Estimates from a network trained on simulations for real and hypothetical materials (not simulated directly)

Formula  Symmetry  Functional  Predicted band-gap energy [eV]
V2SiS6  C2/m  ML-hybrid DFT (HSE06)  0.7
InGeO4  P21, #4  ML-hybrid DFT (HSE06)  2.9
In2AsO4I  P-1  ML-hybrid DFT (HSE06)  2.8
CeUCl6  C2/m  ML-hybrid DFT (HSE06)  2.6
WZrRb4O7  P-1, #2  ML-hybrid DFT (HSE06)  4.8
TiVO4  P2/c  ML-hybrid DFT (HSE06)  2.3
BaAgRb2F6  Fm-3m, #225  ML-hybrid DFT (HSE06)  1.5
Cs6ZnSn2  C2/m  ML-hybrid DFT (HSE06)  0.4
ordered KHgSb0.5P0.5  P3m1, #156  ML-hybrid DFT (HSE06)  0.0
Tl2CrO4  Pbcm  ML-HSEsol  3.1
ZnHg3S4  I-42m  ML-hybrid DFT (HSE06)  1.0
TiCr2InTl2Se8  C2, #5  ML-HSEsol  0.5